Estimated by a model fitted to DFT

When face-centered cubic Au (100) on a rhombohedral CuGaO2 (11-20) substrate is calculated with ML-estimated r²SCAN+rVV10 (remark: this method failed a lab check: work of separation), the W_sep is 1.28 J/m².

We ran ML-estimated r²SCAN+rVV10 on Fm-3m PtIn2(111) on Fm-3m CaF2(111) (remark: this method failed a lab check: work of separation) and found that its W_sep is 0.33 J/m².

We ran ML-estimated r²SCAN+rVV10 on trigonal Sc2C (01-11) on a trigonal Li2ZrF6 (10-10) substrate (remark: this method failed a lab check: work of separation) and found that its W_sep is 0.56 J/m².

When CsCl-type TiRe (110) on a tetragonal Cu2CdSiTe4 (110) substrate is calculated with ML-estimated r²SCAN+rVV10 (remark: this method failed a lab check: work of separation), the W_sep is 2.29 J/m².

When MAX-phase V2GaC (0001) on an orthorhombic Si2CN4 (100) substrate is calculated with ML-estimated r²SCAN+rVV10 (remark: this method failed a lab check: work of separation), the W_sep is 2.84 J/m².

We ran ML-estimated r²SCAN+rVV10 on P4/nmm ThOSe(001) on C2/c NdB3O6(10-1) and found that its W_sep is 0.39 J/m².

We ran ML-estimated r²SCAN+rVV10 on hexagonal GaN (11-20) on a columbite-type MgNb2O6 (100) substrate and found that its W_sep is 1.5 J/m².

We ran ML-estimated r²SCAN+rVV10 on hexagonal Nb3S4 (11-20) on a FeB-type ZrGe (010) substrate and found that its W_sep is 1.47 J/m².

We ran ML-estimated r²SCAN+rVV10 on monoclinic As2Se3 (010) on a cubic BaZrO3 (110) substrate and found that its W_sep is 0.58 J/m².

We ran ML-estimated r²SCAN+rVV10 on oP10-CrB4 (100) on an orthorhombic BaCO3 (101) substrate (remark: this method failed a lab check: work of separation) and found that its W_sep is 1.46 J/m².

When tetragonal TaMoN (001) on a cubic TaIr3 (100) substrate is calculated with ML-estimated r²SCAN+rVV10, the W_sep is 3.08 J/m².

We ran ML-estimated r²SCAN+rVV10 on cubic TiRu (110) on an orthorhombic Ag2BaSnS4 (010) substrate (remark: this method failed a lab check: work of separation) and found that its W_sep is 2.47 J/m².